Surrogate-model predictions

## aluminum nitride (AlN), complex formed by substitutional B on the Al site and an interstitial Be atom
ML-estimated hybrid DFT (HSE06) results
remark: shallow levels aren't counted
charge-state transition level (2+/0) referenced to the VBM: 3.8 eV

## fluorite calcium fluoride, complex formed by substitutional B on the Ca site and substitutional Y on the Ca site
surrogate hybrid DFT (HSE06) results
remark: shallow levels aren't counted
charge-state transition level (2+/0) referenced to the VBM: 7.16 eV

## 2H-MoS2 [P63/mmc], B on Mo's site next to O on S's site
ML-hybrid DFT (HSE06) results
remark: shallow levels aren't counted
charge-state transition level (1-/2-) referenced to the VBM: 0.7 eV

## gallium(III) nitride (GaN), complex formed by substitutional Ca on the Ga site and substitutional W on the Ga site
ML-predicted hybrid DFT (HSE06) results
remark: shallow levels aren't counted
charge-state transition level (1+/0) referenced to the VBM: 2.38 eV

## α-quartz GeO2 [P3121], P on Ge's site next to interstitial vanadium (V, which isn't a vacancy)
ML-estimated hybrid DFT (HSE06) results
remark: shallow levels aren't counted
charge-state transition level (2+/1+) referenced to the VBM: 3.42 eV

## indium(III) phosphide (InP), complex formed by substitutional Te on the P site and an In vacancy
ML-predicted hybrid DFT (HSE06) results
remark: shallow levels aren't counted
charge-state transition level (1-/2-) referenced to the VBM: 0.71 eV

## 2H-tungsten diselenide, complex formed by substitutional As on the Se site and substitutional Hf on the W site
surrogate hybrid DFT (HSE06) results
remark: shallow levels aren't counted
charge-state transition level (0/1-) referenced to the VBM: 0.22 eV

## monoclinic IGZO (InGaZnO4) [P2/m], complex formed by substitutional N on the O site and substitutional Sb on the Zn site, an ordered alloy
estimated hybrid DFT (HSE06) results
remark: shallow levels aren't counted
charge-state transition level (2+/1+) referenced to the VBM: 2.4 eV

## ceria (cerium(IV) oxide) [Fm-3m], complex formed by substitutional C on the Ce site and an interstitial H atom
ML-estimated hybrid DFT (HSE06) results
remark: shallow levels aren't counted
charge-state transition level (2+/1+) referenced to the VBM: 0.64 eV

## monoclinic ZrO2 [P21/c], Cl on O's site next to interstitial C
surrogate hybrid DFT (HSE06) results
remark: shallow levels aren't counted
charge-state transition level (1-/2-) referenced to the VBM: 5.07 eV

## monoclinic HfO2 [P21/c], As on O's site next to Zr on Hf's site
ML-estimated hybrid DFT (HSE06) results
remark: shallow levels aren't counted
charge-state transition level (1+/1-) referenced to the VBM: 2.41 eV

## wurtzite ZnO [P63mc], Mo on Zn's site next to Zr on Zn's site
ML-estimated hybrid DFT (HSE06) results
remark: shallow levels aren't counted
charge-state transition level (3+/2+) referenced to the VBM: 1.98 eV

## rutile (titania), complex formed by substitutional S on the O site and an interstitial N atom
estimated hybrid DFT (HSE06) results
remark: shallow levels aren't counted
charge-state transition level (1+/0) referenced to the VBM: 2.04 eV

## zircon-type hafnium orthosilicate, complex formed by substitutional Mg on the Hf site and substitutional Mg on the Hf site
surrogate hybrid DFT (HSE06) results
remark: shallow levels aren't counted
charge-state transition level (3-/4-) referenced to the VBM: 2.16 eV

## alpha-aluminium oxide, complex formed by substitutional Li on the Al site and substitutional Ti on the Al site
ML-estimated hybrid DFT (HSE06) results
remark: shallow levels aren't counted
charge-state transition level (2+/1+) referenced to the VBM: 0.29 eV

## beta-silicon nitride [P63/m], complex formed by substitutional C on the Si site and substitutional Ga on the Si site
ML-hybrid DFT (HSE06) results
remark: shallow levels aren't counted
charge-state transition level (1-/3-) referenced to the VBM: 4.68 eV